{"compound": "Dy9Mg2Al3Ni3Se23", "space_group": "P63", "system": "at 300 K", "method": "ML-DFT (r2SCAN)", "phonon thermal conductivity of the isotopically pure crystal [W m-1 K-1]": 0.75}
{"compound": "BiGa3O6", "space_group": "Pbcm", "system": "temperature: 300", "method": "ML-DFT (r2SCAN)", "r2SCAN-BTE orientationally averaged lattice thermal conductivity at 300 K in the isotopically pure limit [W m-1 K-1]": 2.60}
{"compound": "C10H11BrO2", "space_group": "P63/mmc", "system": "calculated at 300 K", "method": "ML-r²SCAN+rVV10", "phonon thermal conductivity of the isotopically pure crystal [W m-1 K-1]": 1.57}
{"compound": "Ir9In7Se24", "space_group": "C2/m", "system": "temperature: 300", "method": "ML-r²SCAN+rVV10", "r2SCAN-BTE orientationally averaged lattice thermal conductivity at 300 K in the isotopically pure limit [W m-1 K-1]": 6.2}
{"compound": "MgCo2(BO3)2", "space_group": "R-3", "system": "at 300 K", "method": "ML-r²SCAN+U", "phonon thermal conductivity of the isotopically pure crystal [W m-1 K-1]": 9.9}
{"compound": "MgCaO2", "space_group": "P3121", "method": "ML-DFT (r2SCAN)", "r2SCAN-BTE orientationally averaged lattice thermal conductivity at 300 K in the isotopically pure limit [W m-1 K-1]": 5.7}
{"compound": "AlMg3Rb3P4", "space_group": "P63mc", "system": "calculated at 300 K", "method": "ML-DFT (r2SCAN)", "phonon thermal conductivity of the isotopically pure crystal [W m-1 K-1]": 2.38}
{"compound": "Zn3CaS4", "space_group": "P-421m", "system": "calculated at 300 K", "method": "ML-DFT (r2SCAN)", "phonon thermal conductivity of the isotopically pure crystal [W m-1 K-1]": 5.2}
{"compound": "GaMnNd3S7", "space_group": "P63", "system": "calculated at 300 K", "method": "ML-DFT (r2SCAN)", "phonon thermal conductivity of the isotopically pure crystal [W m-1 K-1]": 1.86}
{"compound": "ThNH", "space_group": "Pnma", "system": "calculated at 300 K", "method": "ML-DFT (r2SCAN)", "phonon thermal conductivity of the isotopically pure crystal [W m-1 K-1]": 13.2}
{"compound": "NbGdO4", "space_group": "C2/c", "system": "calculated at 300 K", "method": "ML-DFT (r2SCAN)", "phonon thermal conductivity of the isotopically pure crystal [W m-1 K-1]": 4.5}
{"compound": "CrTiV2O6", "space_group": "R3", "system": "at 300 K", "method": "ML-r²SCAN+U", "phonon thermal conductivity of the isotopically pure crystal [W m-1 K-1]": 16.8}
{"compound": "ordered GaSb0.125As0.875", "space_group": "F-43m", "system": "calculated at 300 K", "method": "ML-r²SCAN+rVV10", "phonon thermal conductivity of the isotopically pure crystal [W m-1 K-1]": 31.2}
{"compound": "C13H9IN2O2", "space_group": "P-1", "method": "ML-DFT (r2SCAN)", "r2SCAN-BTE orientationally averaged lattice thermal conductivity at 300 K in the isotopically pure limit [W m-1 K-1]": 1.47}
{"compound": "K6H3C9N13O6", "space_group": "C2/c", "system": "calculated at 300 K", "method": "ML-DFT (r2SCAN)", "phonon thermal conductivity of the isotopically pure crystal [W m-1 K-1]": 0.69}
{"compound": "InLa3S6", "space_group": "Pnnm", "system": "calculated at 300 K", "method": "ML-DFT (r2SCAN)", "phonon thermal conductivity of the isotopically pure crystal [W m-1 K-1]": 1.54}
{"compound": "NaRhP2O7", "space_group": "P21", "system": "at 300 K", "method": "ML-DFT (r2SCAN)", "phonon thermal conductivity of the isotopically pure crystal [W m-1 K-1]": 2.74}
{"compound": "MnZn3S4", "space_group": "P-4m2", "system": "calculated at 300 K", "method": "ML-DFT (r2SCAN)", "phonon thermal conductivity of the isotopically pure crystal [W m-1 K-1]": 23.9}
{"compound": "LaHI2", "space_group": "P63/mmc", "method": "ML-r²SCAN+rVV10", "r2SCAN-BTE orientationally averaged lattice thermal conductivity at 300 K in the isotopically pure limit [W m-1 K-1]": 5.3}
{"compound": "ScLi3Na6O8", "space_group": "P63/mmc", "system": "temperature: 300", "method": "ML-DFT (r2SCAN)", "r2SCAN-BTE orientationally averaged lattice thermal conductivity at 300 K in the isotopically pure limit [W m-1 K-1]": 3.03}
{"compound": "La2Ba3Sb4", "space_group": "P-1", "method": "ML-DFT (r2SCAN)", "r2SCAN-BTE orientationally averaged lattice thermal conductivity at 300 K in the isotopically pure limit [W m-1 K-1]": 1.19}
{"compound": "TlDy4H3O8", "space_group": "R-3m", "system": "calculated at 300 K", "method": "ML-r²SCAN+rVV10", "phonon thermal conductivity of the isotopically pure crystal [W m-1 K-1]": 2.85}
{"compound": "IrP3O9", "space_group": "P-1", "system": "calculated at 300 K", "method": "ML-DFT (r2SCAN)", "phonon thermal conductivity of the isotopically pure crystal [W m-1 K-1]": 5.5}
{"compound": "SnCaSrSb2", "space_group": "Cmc21", "system": "calculated at 300 K", "method": "ML-r²SCAN+rVV10", "phonon thermal conductivity of the isotopically pure crystal [W m-1 K-1]": 0.82}